Compound & Space group & Functional & Remark & Predicted E$_{gap}$ [eV] \\
\hline
SnGe$_{5}$Si & No. 17 & ML-hybrid DFT (HSE06) & - & 0.84 \\
LaTiBrF6 & P63/mmc & ML-DD-r2SCANH with spin-orbit coupling & - & 5.26 \\
Sc2TiO5 & Cmcm & ML-DD-r2SCANH with spin-orbit coupling & - & 5.79 \\
Ba$_{2}$SmMgN$_{3}$ & No. 19 & ML-hybrid DFT (HSE06) & 4f levels left out & 2.08 \\
Ba$_{3}$Ca$_{2}$Al$_{4}$Ag$_{3}$Sb$_{7}$ & No. 4 & ML-hybrid DFT (HSE06) & - & 0.67 \\
Cs$_{2}$Ta$_{3}$Br$_{9}$ & No. 12 & ML-hybrid DFT (HSE06) & - & 1.65 \\
K$_{2}$GeNbF$_{6}$ & No. 62 & ML-hybrid DFT (HSE06) & - & 2.44 \\
Cs$_{2}$GeAs$_{2}$ & No. 72 & ML-hybrid DFT (HSE06) & - & 1.54 \\
C14H18Cl2N6O6Ti & P-1 & ML-hybrid DFT (HSE06) & - & 3.29 \\
Eu$_{2}$Ge$_{3}$TeO$_{11}$ & No. 31 & ML-GW (G0W0 from r2SCAN) & - & 2.14 \\
Mg$_{4}$Zn$_{12}$Se$_{15}$S & No. 8 & ML-GW (G0W0 from r2SCAN) & - & 3.17 \\
NaCoErF$_{6}$ & No. 163 & ML-hybrid DFT (HSE06) & 4f levels left out & 5.29 \\